# Neural-network predictions for real and hypothetical materials (not simulated directly)

## Al(001) on an Al-ended AlB2(0001) (aluminium diboride type) substrate
ML-r²SCAN+rVV10 results
remark: this method failed a lab check
work of separation: 2.04 J/m^2

## RuAl(110) on a HfC(001) (rock salt type) substrate
ML-r²SCAN+rVV10 results
remark: this method failed a lab check
work of separation: 3.04 J/m^2

## Zn(0001) on a TiO2-ended SrTiO3(001) (cubic perovskite type) substrate
ML-r²SCAN+rVV10 results
remark: this method failed a lab check
work of separation: 0.69 J/m^2

## Nb(110) on SnO2(110) (rutile structure)
ML-r²SCAN+rVV10 results
remark: this method failed a lab check
work of separation: 3.32 J/m^2

## Cd(0001) on Ca-ended CaZrO3(010) (orthorhombic perovskite structure)
ML-r²SCAN+rVV10 results
remark: this method failed a lab check
work of separation: 0.68 J/m^2

## Cd(0001) on SiO2(110) (rutile structure)
ML-r²SCAN+rVV10 results
remark: this method failed a lab check
work of separation: 0.52 J/m^2

## Tl(0001) on a Pd2Si(10−11) (Fe2P type) substrate
ML-r²SCAN+rVV10 results
remark: this method failed a lab check
work of separation: 1.56 J/m^2

## Li(110) on a ZrN(110) (rock salt type) substrate
ML-r²SCAN+rVV10 results
remark: this method failed a lab check
work of separation: 2.48 J/m^2

## K(110) on a Sr-ended SrHfO3(010) (orthorhombic perovskite type) substrate
ML-r²SCAN+rVV10 results
remark: this method failed a lab check
work of separation: 0.41 J/m^2

## Rh(111) on a MoN(10−10) (δ-MoN type) substrate
ML-r²SCAN+rVV10 results
remark: this method failed a lab check
work of separation: 3.37 J/m^2

## Sn(100) on a Mo-ended MoC(0001) (tungsten carbide type) substrate
ML-r²SCAN+rVV10 results
remark: this method failed a lab check
work of separation: 3.09 J/m^2

## CuAu(101) on a SiC(10−10) (4H structure) substrate
ML-r²SCAN+rVV10 results
remark: this method failed a lab check
work of separation: 2.57 J/m^2